Approximate values: calculated results with some random noise added.

The approximate r²SCAN+rVV10 with HSE06 band edges value of the conduction band offset (K$_2$PdCl$_4$ relative to MgTe$_2$) for the K$_2$PdCl$_4$ (001) (P4/mmm)/MgTe$_2$ (100) (Pa$\bar{3}$) interface is 0.5 eV.
Approximate r²SCAN puts the interfacial segregation energy relative to bulk GaN for H as an interstitial at the interface of AlN on GaN(0001) (2.85×10¹⁴ per cm²) at -0.02 eV.
With the approximate r²SCAN functional, the work per unit area to separate the interface without relaxation for crystalline Hf$_3$Tl deposited on a-Al$_2$O$_3$ (remark: a learned potential made the glass) works out to about 3.5 J/m2.
Modelling P on N's site next to interstitial H in wurtzite GaN (P63mc) with approximate HSE06, one finds that the E(+/-) - E$_{VBM}$ is about 2.81 eV.
The approximate r²SCAN number for the binding energy E$_b$ (As$_{\mathrm{Si}}$ (q = +1) + F$_{\mathrm{C}}$ (q = +1) -> (As$_{\mathrm{Si}}$–F$_{\mathrm{C}}$) (q = +2), energy cost of separating the pair) of arsenic substituting for silicon adjacent to fluorine substituting for carbon (AsSi–FC) in 4H-SiC is 1.4 eV.
Estimated E(+/0) - E$_{VBM}$ for magnesium substituting for aluminum adjacent to interstitial hydrogen (Mg$_{\mathrm{Al}}$–H$_{\mathrm{i}}$) in AlN (approximate PBE0): 0.56 eV.
The entry for RhGa deposited on AlN (0001) (remark: this method failed its lab check) records the approximate r²SCAN with HSE06 band edges n-type Schottky barrier as 2.16 eV.
Estimated separation work for R-3m PtCoO2(0001) on C2/c Ta2O5(100) (remark: this method failed a lab check: work of separation) (approximate r²SCAN+rVV10): about 2.4 J/m2.
We consider N on O's site next to Si on Zr's site in monoclinic ZrO2 (P21/c), for which the approximate HSE06 E(3+/2+) - E$_{VBM}$ is about 2.27 eV.
In the approximate HSE06 description of silicon substituting for lanthanum adjacent to a lanthanum monovacancy (SiLa–VLa) in hexagonal La$_2$O$_3$ (remark: the host may rearrange around Si_La–v_La(+1); Si_La–v_La can rearrange into a lower defect; the host may rearrange around v_La(0)), the binding energy E$_b$ (Si$_{\mathrm{La}}$ (q = +1) + V$_{\mathrm{La}}$ (q = 0) -> (Si$_{\mathrm{La}}$–V$_{\mathrm{La}}$) (q = +1), energy cost of separating the pair) is about 0.6 eV.
For reference, the approximate r²SCAN average segregation energy per defect for the Ru (10$\bar{1}$1) GB + S interstitial (site #2) is -1.3 eV.
The approximate r²SCAN+rVV10 with HSE06 band edges result for the valence band offset (MoSe$_2$ relative to ZrNI) of a ZrNI/MoSe$_2$ van der Waals heterostructure (remark: this method failed a lab check: barrier for holes) is about 0.05 eV.
The value we adopt for the approximate r²SCAN+rVV10 with HSE06 band edges valence band offset (Sb$_2$Te$_2$Se relative to GaSe) of a GaSe/Sb$_2$Te$_2$Se van der Waals heterostructure (remark: this method failed a lab check: barrier for holes) is 0.9 eV.
We report the approximate r²SCAN+rVV10 with HSE06 band edges conduction band offset (CaO$_2$ relative to GeTe) for I4/mmm CaO2(001) on Fm-3m GeTe(100) as 2.68 eV.
Entry for Pm-3m NbIr3(100) on I4/mmm Ba2SnO4(001) (remark: this method failed a lab check: a barrier's change between two metals on one substrate): approximate r²SCAN+rVV10 with HSE06 band edges n-type Schottky barrier = 0.82 eV.
For reference, the approximate HSE06 binding energy E$_b$ (neutral defects, energy cost of separating the pair) for fluorine substituting for oxygen adjacent to silicon substituting for hafnium (FO–SiHf) in ZrHfO$_4$ (Pc, No. 7, ordered alloy structure) is about 0.99 eV.
